Values estimated by a neural network for known or invented materials.

ML-r2SCAN+U run on cubic LuScF6(100) surface (Fm-3m) finished: energy of occupied surface states above the valence band maximum = 0.64 eV
ML-r2SCAN meta-GGA run on trigonal Pt2ScTiGe2 (P-3m1) finished: second-order elastic constant C11 = 291 GPa
ML-r2SCAN+U run on monoclinic Ca2TiSr3O9 (C2) finished: predicted logarithmic volume derivative of the minimum direct bandgap = -1.66 eV
ML-r2SCAN+rVV10 run on triclinic V12H24I2FeN24O6 (P-1) finished: predicted logarithmic volume derivative of the minimum direct bandgap = 0.14 eV
ML-r2SCAN meta-GGA run on orthorhombic NiRu6Co5 (Immm) finished: fraction of incident sunlight absorbed by an opaque specimen = 26.1 %
ML-r2SCAN meta-GGA run on orthorhombic SrGeGa3 (Cmcm) finished: fraction of incident sunlight absorbed by an opaque specimen = 37.5 %
ML-r2SCAN+rVV10 run on LaPb3(100) on a TbMg(111) substrate finished: Φ(LaPb3) − Φ(TbMg) = 1.19 eV
ML-r2SCAN meta-GGA run on CsAlCo2Mo8N6 (R3) finished: imaginary part of the interband dielectric function at 5 eV = 7.91
ML-r2SCAN meta-GGA run on orthorhombic Ni4TiSc2B4 (Immm) finished: density ρ = 5.92 g/cm³
ML-r2SCAN meta-GGA run on Pt2AuSn4 (R-3m) finished: cohesive energy per atom = 4.35 eV/atom
ML-r2SCAN meta-GGA run on triclinic MnSr2GeS4 (P-1) finished: Debye temperature θD from the average phonon frequency = 327 K
ML-r2SCAN meta-GGA run on ONi4Cd (F-43m) finished: average interband ε₂ between 800 and 2500 nm = 40.0
ML-r2SCAN+rVV10 run on monoclinic In2BeO2S2 (C2), at 300 kelvin finished: median heat-carrier speed = 2.50 km/s
ML-r2SCAN meta-GGA run on SrIrAgGe (P4/nmm) finished: fraction of incident sunlight absorbed by an opaque specimen = 47.1 %
ML-r2SCAN meta-GGA run on tetragonal ordered Sr0.5Ca0.5RhGe (P4mm) finished: figure of merit ρλ along the optimal transport axis = 17.5 ×10⁻¹⁶ Ω m²
ML-r2SCAN meta-GGA run on Nb2ON2 (Ibca) finished: magnetic moment = 0.000 Bohr magnetons per atom